Surrogate-model predictions

GaSb (space group F-43m), migration of interstitial Ge, zinc-blende, charge 0 / estimated r2SCAN / activation energy for migration 0.68 eV
zinc-blende ZnSe, Zr_Zn-V_Zn pair carrying total charge 0 / ML-predicted r2SCAN / migration barrier 1.58 eV
SiC, interstitially diffusing Ni, q = +1, 4H / ML-estimated r2SCAN / energy barrier for diffusion (excluding formation) 1.56 eV
θ-Al2O3, Cl_O + V_O complex, q = -1 / estimated HSE06 / rate-limiting migration barrier 4.84 eV
LaAlO3, Ge_i [0], rhombohedral / ML-predicted HSE06 / migration energy 0.91 eV
bixbyite Y2O3, diffusing B interstitials carrying total charge -1 / ML-predicted r2SCAN / kinetic barrier to long-range diffusion 1.75 eV
InGaZnO4, diffusing W interstitials with charge +3, ordered crystalline / ML-estimated r2SCAN / hopping barrier for long-range diffusion 1.19 eV
zinc-blende BAs, Si_int in charge state 0 / surrogate r2SCAN / long-range migration barrier 1.28 eV
polar orthorhombic HfO2, +1 state of interstitial B / surrogate r2SCAN / activation energy for migration 1.11 eV
zinc-blende CdTe, S interstitial [+2] / ML-estimated HSE06 / rate-limiting migration barrier 0.83 eV
SnO2 (space group P42/mnm), interstitial Zr diffusion, rutile, charge +3 / ML-predicted r2SCAN / kinetic barrier to long-range diffusion 1.24 eV
GeO2 (space group P42/mnm), Nb_i, q = +2, rutile / estimated HSE06 / activation energy for migration 1.88 eV
TaC, Si_C–V_C complex, rock-salt / estimated r2SCAN / diffusion barrier 4.03 eV
TiN (space group Fm-3m), substitutional Se on the N sublattice diffusing with a N vacancy, rock-salt / ML-predicted r2SCAN / kinetic barrier to long-range diffusion 3.68 eV
AlN (space group P63mc), mobile interstitial Ru carrying total charge 0, wurtzite / ML-r2SCAN / migration enthalpy 1.55 eV
AlAs, Ga interstitial, q = +1, zinc-blende / surrogate HSE06 / migration enthalpy 1.23 eV
rhombohedral YOF, interstitial Sb atoms in the -1 charge state / ML-estimated r2SCAN / migration barrier 1.17 eV
Si3N4, Nb_i^0, β-phase / ML-predicted HSE06 / migration energy 0.95 eV
bixbyite In2O3, W in interstitial configuration in the +1 charge state / ML-estimated HSE06 / migration energy 1.67 eV
TiO2 (space group P42/mnm), O-site F with an adjacent O vacancy, q = +1, rutile / estimated r2SCAN / migration barrier 1.95 eV
diamond, Mg_int, q = 0 / ML-estimated HSE06 / rate-limiting migration barrier 2.01 eV
GaN, I atom at an interstitial site carrying total charge +3, wurtzite / estimated r2SCAN / migration barrier 1.52 eV
orthorhombic YF3, Cr(i)^+3 / surrogate r2SCAN / hopping barrier for long-range diffusion 1.86 eV
wurtzite BeO, interstitial Ta atom carrying total charge 0 / estimated HSE06 / long-range migration barrier 1.44 eV